Estimates only: a machine-learned model predicted what each named method would give, and no value below is a calculation or measurement. Some random noise has been added.

Note on the In-on-Si substitution in the first coordination shell of the Zn_Si substitutional defect in Si (Fd-3m): pair binding energy (energy of the isolated neutral defects minus that of the neutral pair) with ML-HSE06 is 0.5 eV.
Using ML-HSE06, we find that the pairing energy (isolated neutral defects minus neutral pair, positive if bound) for the nearest-neighbour configuration of substitutional Li and a single Ni interstitial in silicon is 2.1 eV.
Modelling a pair of adjacent defects in SiGe, ordered as zinc blende (the real alloy is random) comprising Sb on the Ge sublattice and the Sn-on-Si substitution with ML-HSE06, one finds that the binding energy (neutral pair relative to its separate neutral parts, positive if bound) is 0.3 eV.
The table lists the ML-HSE06 defect binding energy (pair and separate parts all uncharged, positive means bound) for Ag occupying one Ge site paired with the Br_Ge substitutional defect at nearest-neighbour distance in SiGe as 1.68 eV.
When a complex of one vacancy and two Bi on adjoining lattice sites in germanium with a single H interstitial attached (remark: all defects neutral) is treated with ML-HSE06, the interstitial trapping energy is 1.8 eV.
This section concerns a single F atom replacing Ge and Sc on the Si sublattice on neighbouring sites in SiGe, whose neutral complex binding energy in ML-HSE06 is about 3.19 eV.
Density functional theory with ML-HSE06 puts the incremental interstitial binding energy for a single W interstitial added to a vacant site bordered by one Zn in substitutional positions in Ge (remark: all defects neutral) at 2.9 eV.
ML-HSE06 defect-defect binding energy for Ru substituting for Si in the first coordination shell of interstitial Ru in Si (remark: all defects neutral): 2.00 eV.
ML-HSE06 pair binding energy for In substituting for Ge immediately neighbouring Ni at a site normally held by Ge in SiGe (F-43m) (remark: all defects neutral): about 0.3 eV.
Within ML-HSE06, the binding energy (separated minus paired, all defects neutral) for Ca at a site normally held by Si adjacent to an interstitial Ru atom in SiGe (F-43m) comes to 2.0 eV.
Property: overall cluster binding energy (all species neutral, positive when more stable than the fully separated parts); system: a vacant site bordered by two S and one In in substitutional positions in Ge; ML-HSE06 value: 5.93 eV.
Next is the 1NN complex of Bi on the Ge sublattice with Mo at a site normally held by Ge in Ge (remark: all defects neutral), where ML-HSE06 puts the defect-pair binding energy at about 0.9 eV.
Q: What is the ML-HSE06 binding energy (energy released when two neutral defects form a neutral pair) for SiGe (F-43m) with one Nb atom in an interstitial position sitting right next to Zr on the Ge sublattice? A: 1.38 eV.
